the monolayer antimonene/Pt3Sn (111) interface was studied in ML-r2SCAN+rVV10, where its unrelaxed work of adhesion equals 1.66 J m⁻². Within ML-r2SCAN+rVV10, the monolayer GaS/Pb (110) interface is found to have an unrelaxed work of adhesion of 0.28 J m⁻². monolayer SnSe on PtTe2 was studied in ML-r2SCAN+rVV10, where its unrelaxed work of adhesion equals 0.39 J m⁻². Within ML-r2SCAN+rVV10, the monolayer arsenene/Cu3Au (111) interface is found to have an unrelaxed work of adhesion of 1.07 J m⁻². Within ML-r2SCAN+rVV10, the monolayer MoS2/1T-TaS2 interface is found to have an unrelaxed work of adhesion of 0.31 J m⁻². Within ML-r2SCAN+rVV10, the monolayer WSi2N4/Ru (10-10) interface is found to have an unrelaxed work of adhesion of 0.61 J m⁻². monolayer PtTe2 on VS2 was studied in ML-r2SCAN+rVV10, where its unrelaxed work of adhesion equals 0.34 J m⁻². the monolayer InSe/PdBi2 interface was studied in ML-r2SCAN+rVV10, where its unrelaxed work of adhesion equals 0.33 J m⁻².